Properties predicted by machine learning for possibly hypothetical materials

compound & theory & remark & estimated Tauc gap energy E$_{T}$ [eV] \\
\hline
non-crystalline Ge–Sb–Se (8 at.% Ge, 57 at.% Sb and 35 at.% Se) & ML-r2SCAN with HSE06's shift & a learned potential made the glass; this method failed a lab check & 0.43 \\
amorphous Hf66Zr14Ti11Y9 oxide & ML-r2SCAN with HSE06's shift & a learned potential made the glass; this method failed a lab check & 4.45 \\